Compound; Symmetry; System; Functional; Surface energy per unit area [J/m^2]
InVFeO5; Pnma; (001) surface; ML-r2SCAN meta-GGA; 0.7
hexagonal Mg-Ni-Al compound MgNi2Al; No. 194; (20-23) face; ML-r2SCAN meta-GGA; 1.6
InSi29N40; P1; (100) surface; ML-r2SCAN meta-GGA; 2.2
rhombohedral potassium barium beryllium fluoride K2BaBe2F8; No. 166; (0001) face; ML-r2SCAN+rVV10; 0.4
rhombohedral actinium nitride Ac4N3; No. 166; (0001) face; ML-r2SCAN+D4; 0.6
rhombohedral yttrium titanium germanide YTi2Ge2; No. 166; (10-14) face; ML-r2SCAN meta-GGA; 1.4
TlCuMoSe2S2; C2; (31-1) surface; ML-r2SCAN meta-GGA; 0.1
orthorhombic Fe-Sn compound Fe6Sn23; No. 67; (101) face; ML-r2SCAN meta-GGA; 0.5
triclinic Ag3P2O8; No. 2; (111) face; ML-r2SCAN meta-GGA; 0.5
NaTaWN4; Pna21; (320) surface; ML-r2SCAN meta-GGA; 1.3
monoclinic BaSr2Ca8Si2B4Ir10; No. 8; (010) face; ML-r2SCAN meta-GGA; 1.0
triclinic Ag3VAlLiO6; No. 2; (012) face; ML-r2SCAN+rVV10; 0.9